InGaSb2Pd2 in No. 123; ML-r2SCAN, quasi-harmonic to first order; r²SCAN orientation-averaged coefficient of linear thermal expansion at 300 K: 16.9 ppm/K
Rb6Ho21Se34Cl in No. 12; ML-r2SCAN+rVV10; effective mass of a hole (m*h): 1.41 m_e